Approximate values: calculated results with some random noise added.

For a delafossite PtCoO2(01-12)/rhombohedral RbIO3(11-20) stack (remark: this method failed a lab check: a barrier's change between two metals on one substrate), we find the approximate r2SCAN+rVV10 with HSE06 band edges n-type SBH to be 0.41 eV.
In approximate r²SCAN, the energy of the highest-lying transition state in which the impurity atom moves associated with aluminum-vacancy-assisted migration of aluminum-site indium in Al is 0.8 eV.
In approximate r2SCAN+rVV10 with HSE06 band edges, the band offset VBM(BN) − VBM(KLaS2) associated with the c-BN(111)B/rhombohedral KLaS2(0001) heterojunction is about 1.5 eV.
Estimated energy of the highest-lying transition state in which the impurity atom moves for oxygen-vacancy-assisted migration of oxygen-site fluorine in monoclinic HfO2 (q = +1) (approximate r²SCAN): about 2.31 eV.
What does approximate r2SCAN+rVV10 with HSE06 band edges give for the n-type SBH of P-62m Pd2Si(10-10) on Pmmn CrSBr(001) (remark: this method failed a lab check: a barrier's change between two metals on one substrate)? about -0.1 eV.
For gallium-vacancy-assisted migration of gallium-site indium in β-Ga2O3 (q = -3) (remark: The r2SCAN search in the smaller supercell gave a path whose top lies 0.4 eV above this path's highest saddle in that same cell), the approximate r²SCAN migration barrier Em in the [0 1 0] direction is about 1.36 eV.
For the association energy (Mg_{B}^{+1} + Mg_{B}^{+1} ⇌ (Mg_{B}–Mg_{B})^{+2}, positive = bound) of the (Mg_{B} + Mg_{B}) complex in h-BN (P63/mmc, No. 194) (remark: Mg_B–Mg_B(+2) can rearrange into a lower defect; the host may rearrange around Mg_B–Mg_B(+2); Mg_B–Mg_B can rearrange into a lower defect), approximate HSE06 yields about 2.07 eV.
We consider the (La_{Hf} + La_{Hf}) complex in HfSiO4 (I41/amd, No. 141), for which the approximate r²SCAN association energy (La_{Hf}^{-1} + La_{Hf}^{0} ⇌ (La_{Hf}–La_{Hf})^{-1}, positive = bound) is about 0.03 eV.
The approximate HSE06 energy of the substitutional solute deep inside the Si region, relative to the primary interface site for Se in place of Ge or Si at the interface of Si0.5Ge0.5 on Si(111) (1.95×10¹⁴ per cm²) (remark: the alloy is an ordered stand-in) is 0.0 eV.
Result for the M'-GdTaO4(001)/monoclinic ScAl3N4(010) [wurtzite (11-20)] heterojunction (remark: 4f levels left out), approximate r2SCAN+rVV10 with HSE06 band edges level, band offset VBM(GdTaO4) − VBM(ScAl3N4): -0.51 eV.
Using approximate r²SCAN, we find that the interfacial segregation energy relative to bulk In0.5Al0.5P for substitutional Fe on the Al, Ga or In site at the In0.5Al0.5P/In0.5Ga0.5P(001) heterointerface (1.55·10¹⁴ at./cm²) is -0.05 eV.
With approximate r2SCAN+rVV10, the work of separation W_sep for B2 PrMg(110) covered by rhombohedral Bi(0001) is 1.2 J/m^2.
Estimated barrier to long-range migration in three dimensions for potassium hopping between interstitial positions in cadmium telluride (CdTe) (q = +1) (approximate HSE06): 0.95 eV.
The approximate r2SCAN (Ansatz, on a learned potential's structure, mesh ang: 32) prediction for the mean segregation energy ΔE_seg per point defect of a (11-22) boundary between ruthenium grains with C inserted in cavity 1 and O in cavity 3 is about -0.6 eV.
For wurtzite-derived Zn2PN3(100) covered by orthorhombic SrSi6N8(010), we find the approximate r2SCAN+rVV10 work of separation W_sep to be about 1.91 J/m^2.
For a system consisting of nickel-vacancy-assisted migration of nickel-site zirconium in Ni, the approximate r²SCAN formation energy of a vacancy is about 1.5 eV.
In this work, the association energy (Mg_{Al}^{-1} + N_{O}^{+4} ⇌ (Mg_{Al}–N_{O})^{+3}, positive = bound) for Mg on Al's site next to N on O's site in rhombohedral LaAlO3 (R-3c) at the approximate HSE06 level is 1.09 eV.
As for the (O_{i} + Hf_{In}) complex in indium gallium zinc oxide (InGaZnO4) (P2/m, No. 10, compositionally ordered alloy), the (−1/+1) defect level above the top of the valence band with approximate r²SCAN comes out at about 1.6 eV.
